ML estimates for known or invented materials.

[ML-r²SCAN+rVV10] Hf₁₃.₉Zn₁₂.₇Bi₁₃.₁O₆₀.₂ glass (remark: a learned potential made the glass): formation energy = -2.36 eV/atom
[ML-HSE06] Li2AsC4 (C2/m) (remark: without LO-TO splitting): highest zone-center phonon frequency = 1720 cm⁻¹
[ML-r²SCAN+rVV10] Hf₂₀.₇Zn₈.₆In₄.₉Sc₃.₄O₆₂.₄ glass (remark: a learned potential made the glass): Young's modulus = 129 GPa
[ML-r²SCAN with HSE06 band edges] SnZn₂SiN₄ (Pmn2₁), C_N center (remark: further charges may be stable): transition level above valence band (0/-1) = 1.37 eV
[ML-r²SCAN+rVV10] KNa2VSe4 (P-421c): mean electron effective mass = 2.01 electron masses
[ML-r²SCAN+rVV10 and HSE06] MnC6N2H4Br2 (P21): electronic permittivity = 3.12
[ML-r²SCAN] Ta₅B₆ on diamond (001): interface energy = 4.44 J/m²
[ML-r²SCAN] Ti₂₅Mn₈Si₁₅ (P3̄): shear modulus = 89 GPa
[ML-r²SCAN] CaP₈(0 0 1) slab (P1̄): surface energy = 0.62 J/m²
[ML-r²SCAN] beryllium silicon nitride(1 0 1) slab (I4̄2d): surface energy = 3.30 J/m²
[ML-r²SCAN] ScMn₂O₄(1 1 1) slab (C2/c): adsorption energy of H2O by r2SCAN = -1.08 eV
[ML-r²SCAN] MoPrN₂(1 0 1) slab (Pnma): surface energy = 1.56 J/m²